Calculated results with some random noise added

rhombohedral LaAlO3, complex of the N_O substitutional defect and substitutional F on the O site at nearest-neighbour separation
functional: approximate HSE06
binding energy (positive if they attract) (between neutral defects): 3.59 eV

bixbyite In2O3, Mo on In's site next to Zn on In's site
functional: approximate HSE06
energy gain upon Mo_In(+3) + Zn_In(-1) → Mo_In–Zn_In(+2): 1.29 eV

Hf0.5Zr0.5O2 in hafnia's polar orthorhombic form, with Hf and Zr in alternate (001) planes, complex of La substituting for Zr and Mg substituting for Hf
functional: approximate HSE06
remark: the host may rearrange around La_Zr–Mg_Hf(+2); the host may rearrange around La_Zr(+1); the host may rearrange around Mg_Hf(+1); a lower state of Mg_Hf(+1) may be missing
energy released by the reaction La_Zr(+1) + Mg_Hf(+1) → La_Zr–Mg_Hf(+2): 1.06 eV

cuprite (Cu2O), complex of a Zn atom occupying a Cu site and interstitial H
functional: approximate HSE06
pair binding energy (Zn_Cu(0) + H_i(0) → Zn_Cu–H_i(0)): 1.07 eV